compound, space group, system, functional, work function Φ [eV]
Co2TiAl, "Fm-3m, #225", (331) face, ML-r²SCAN, 4.04
Fe6GaGe, "P6_3/mmc, #194", (21-30) face, ML-r²SCAN, 4.31
Ca12MgMn2Co2Au, "P4/mmm, #123", (111) face, ML-r²SCAN, 2.85
MgCrB14, Imma, (211) surface, ML-r²SCAN, 4.68
Mn2La5Ga4N4, R-3m, (01-15) surface, ML-PBEsol, 2.93
Zr5As3S, "P6_3/mcm, #193", (10-10) face, ML-r²SCAN, 4.04
LuHf12MgSc2N14, "Imma, #74", (110) face, ML-r²SCAN, 2.20
Sr2Nb8O11, I4/mmm, (001) surface, ML-r²SCAN, 2.40
niobium disulfide, "P6_3/mmc, #194", (0001) face, ML-r2SCAN+D4, 6.23
Fe6GaPt5, "Cmmm, #65", (132) face, ML-r²SCAN, 4.84
Ni8Mn2Ge, "C2/m, #12", (001) face, ML-r²SCAN, 4.54
MgGaGe4, P6/mmm, (11-21) surface, ML-r²SCAN, 4.36